Ca₆SnO₈ (Fm-3m, no. 225) | ML-r²SCAN, quasi-harmonic to first order | r²SCAN orientation-averaged coefficient of linear thermal expansion at room temperature: 10.6 ppm/°C
Ca₂CrGeO₇·3H₂O (R3, no. 146) | ML-r²SCAN+rVV10 | bulk elastic modulus: 64 GPa
LaRh₃/InGaP₂(110) interface | ML-r²SCAN with HSE06 band edges (remark: this method failed a lab check) | electron Schottky barrier: 0.86 eV
CoAlCrBSe₆ (R3, no. 146) | ML-r²SCAN+rVV10 | formation enthalpy: -0.52 eV per atom